Neural-network predictions (not simulated directly):

Compound	Space group	Theory	Incompressibility [GPa]
BeB2C	C2	ML-r²SCAN	206
BaAg2SnSe4	I222	ML-r2SCAN+rVV10	37
PuAc5Se8	I-4	ML-r2SCAN+rVV10	63
yttrium oxyborate	R-3	ML-r²SCAN	156
YNi9In2	P4/mbm	ML-r²SCAN	159
Tl2Cd2TeO6	C2/m	ML-r²SCAN	55
Cu4Bi5Se	C2/m	ML-r2SCAN+rVV10	47
Na2Li3NpRhCl12	P1	ML-r²SCAN	17
Mg15GeV16S48	Cm	ML-r²SCAN	65
Bi13As6Ru2O38	P-1	ML-r2SCAN+rVV10	81
H7C7O	Cc	ML-r2SCAN+rVV10	13
K3LuRh3C25	P42/mmc	ML-r2SCAN+rVV10	103